formula & space group & system & method & E$_{sol}$ relative to the pure solute element [eV] \\
\hline
Ti & P63/mmc & dilute P solute & ML-r2SCAN & -1.82 \\
aluminium (Al) & - & dilute Ba dopant & ML-r2SCAN & 3.25 \\
fcc elemental gallium & - & dilute Sr dopant & ML-r2SCAN & 0.17 \\
carbon (C) & P6$_3$/mmc & dilute Mg dopant & ML-r2SCAN+rVV10 & 6.45 \\
hafnium metal (Hf) & P6$_3$/mmc & dilute Rh dopant & ML-r2SCAN & -0.20 \\
elemental silver (Ag) & P6$_3$/mmc & dilute Sb dopant & ML-r2SCAN & 0.20 \\
niobium metal (Nb) & P6$_3$/mmc & dilute W dopant & ML-r2SCAN & 0.12 \\